Estimates from a network trained on simulations (not simulated directly).

ML-r2SCAN run on POsC3O3Cl3 (P21/c) finished: hole mass = 15.3 mₑ
ML-r²SCAN+rVV10 run on Ca3La3Si2Te3As5 (F-43m) finished: hole mass = 1.82 mₑ
ML-r²SCAN+rVV10 run on C18H16BrPS2 (P-1) finished: hole mass = 9.0 mₑ
ML-r²SCAN+U+rVV10 run on K2NaPuBr6 (P2_1/c) finished: hole mass = 27.4 mₑ